Estimates for ideal, clean interfaces

P-4m2 AlInP$_{2}$(112) [zincblende (110)] on a P-43m copper vanadium selenide (110) substrate / estimated r2SCAN+rVV10 / work per unit area to separate the interface into two free surfaces: 0.96 J m-2
Immm Ti$_{3}$B$_{4}$(001) on an I4/m Nb$_{4}$N$_{5}$(100) substrate / estimated r2SCAN+rVV10 / work per unit area to separate the interface into two free surfaces: 3.01 J m-2
Pm-3m TbZn(110) on a P2$_{1}$/m Pt$_{6}$Si$_{5}$(001) substrate / estimated r2SCAN+rVV10 / work per unit area to separate the interface into two free surfaces: 3.26 J m-2
Im-3m Li(100) on P21/c LaVO4(001) / estimated r2SCAN+rVV10 (remark: this method failed a lab check: work of separation) / work per unit area to separate the interface into two free surfaces: 1.44 J m-2
P6$_{3}$mc lead iodide (0001) [4H polytype] on an I-42d CuPN$_{2}$(100) substrate / estimated r2SCAN+rVV10 / work per unit area to separate the interface into two free surfaces: 0.51 J m-2
Fm-3m aluminum(110) on a F-43m HfPdSn(110) substrate / estimated r2SCAN+rVV10 (remark: this method failed a lab check: work of separation) / work per unit area to separate the interface into two free surfaces: 2.23 J m-2
P-6m2 tungsten carbide (10-10) on a R-3m RbPrSe$_{2}$(10-14) substrate / estimated r2SCAN+rVV10 (remark: this method failed a lab check: work of separation) / work per unit area to separate the interface into two free surfaces: 1 J m-2
hafnium(0001) on zirconium monosilicide (210) / estimated r2SCAN+rVV10 (remark: this method has passed no lab check, and failed one on pairs that react) / reversible work per unit area to separate the interface into two free surfaces: 3.7 J m-2
I4/mcm Ta5Ge3(110) on Pm-3m CsAu(110) / estimated r2SCAN+rVV10 (remark: this method failed a lab check: work of separation) / work per unit area to separate the interface into two free surfaces: 1.43 J m-2
Fm-3m nickel(100) on a R-3m NaErS$_{2}$(10-14) substrate / estimated r2SCAN+rVV10 (remark: this method failed a lab check: work of separation) / work per unit area to separate the interface into two free surfaces: 1.72 J m-2
I4/mmm NbGa$_{3}$(001) on a Pm-3m Sr$_{3}$SnO(100) substrate / estimated r2SCAN+rVV10 / work per unit area to separate the interface into two free surfaces: 1.65 J m-2
Pnma cobalt monoboride (001) on a Pnma diniobium carbide (201) substrate / estimated r2SCAN+rVV10 / work per unit area to separate the interface into two free surfaces: 4.72 J m-2
Pnma SRO(010) on an I4/mmm Sr$_{2}$ZnN$_{2}$(001) substrate / estimated r2SCAN+rVV10 (remark: this method failed a lab check: work of separation) / work per unit area to separate the interface into two free surfaces: 3.68 J m-2
I4/mmm Mn$_{2}$Au(110) on an Im-3m sodium(100) substrate / estimated r2SCAN+rVV10 / work per unit area to separate the interface into two free surfaces: 1.05 J m-2
Fm-3m barium fluoride (111) on a Fd-3m zinc aluminate (111) substrate / estimated r2SCAN+rVV10 / work per unit area to separate the interface into two free surfaces: 1.57 J m-2
Pm-3m lanthanum tristannide (110) on a P4/nmm AgLaOS(102) substrate / estimated r2SCAN+rVV10 (remark: this method failed a lab check: work of separation) / work per unit area to separate the interface into two free surfaces: 1.18 J m-2
Im-3m Cr(110) on P213 CoSi(100) / estimated r2SCAN+rVV10 / work per unit area to separate the interface into two free surfaces: 4.12 J m-2
Pbam Ti$_{9}$Se$_{2}$(100) on a P4$_{2}$/nmc zirconia(100) substrate / estimated r2SCAN+rVV10 (remark: this method failed a lab check: work of separation) / work per unit area to separate the interface into two free surfaces: 2.49 J m-2
P4/mcc niobium tetratelluride (111) on a R-3m MgB$_{9}$N(0001) substrate / estimated r2SCAN+rVV10 (remark: this method failed a lab check: work of separation) / work per unit area to separate the interface into two free surfaces: 1.52 J m-2
P6$_{3}$/mmc hafnium(10-11) on a P2$_{1}$/m hafnium tritelluride (001) substrate / estimated r2SCAN+rVV10 / work per unit area to separate the interface into two free surfaces: 2.28 J m-2
F-43m silicon carbide (111)B on a C2/m manganese phosphorus trisulfide (001) substrate / estimated r2SCAN+rVV10 / work per unit area to separate the interface into two free surfaces: 0.77 J m-2
R-3m arsenic(0001) on a Fm-3m rubidium fluoride (100) substrate / estimated r2SCAN+rVV10 (remark: this method failed a lab check: work of separation) / work per unit area to separate the interface into two free surfaces: 0.18 J m-2
Fd-3m zinc gallate (111) on a P-3m1 calcium magnesium nitride (0001) substrate / estimated r2SCAN+rVV10 / work per unit area to separate the interface into two free surfaces: 2.56 J m-2
Pa-3 PdAs2(111) on Fddd TiGe2(001) / estimated r2SCAN+rVV10 / work per unit area to separate the interface into two free surfaces: 2.36 J m-2
P6$_{3}$/mmc magnesium(10-10) on an I4/mcm dinickel boride (101) substrate / estimated r2SCAN+rVV10 / work per unit area to separate the interface into two free surfaces: 2.98 J m-2
Fm-3m Co$_{2}$MnSi(110) on a Pm-3n V$_{3}$Sb(110) substrate / estimated r2SCAN+rVV10 / work per unit area to separate the interface into two free surfaces: 4.87 J m-2
Cmce LaOS(201) on I4/mmm Ba2ZnN2(001) / estimated r2SCAN+rVV10 / work per unit area to separate the interface into two free surfaces: 1.14 J m-2
Im-3m iron(100) on a Pm-3m SrHg(111) substrate / estimated r2SCAN+rVV10 / work per unit area to separate the interface into two free surfaces: 1.87 J m-2
Fddd titanium digermanide (111) on a P4/nmm thorium oxysulfide (001) substrate / estimated r2SCAN+rVV10 (remark: this method failed a lab check: work of separation) / work per unit area to separate the interface into two free surfaces: 0.45 J m-2
Pm-3n niobium-tin(110) on a P6/mmm BaAg$_{5}$(11-21) substrate / estimated r2SCAN+rVV10 / work per unit area to separate the interface into two free surfaces: 2.37 J m-2
Pm-3m VTc(110) on a R-3m arsenic(0001) substrate / estimated r2SCAN+rVV10 / work per unit area to separate the interface into two free surfaces: 1.97 J m-2
Fm-3m barium magnesium tungstate (100) on a Fm-3m magnesium oxide (100) substrate / estimated r2SCAN+rVV10 / work per unit area to separate the interface into two free surfaces: 2.25 J m-2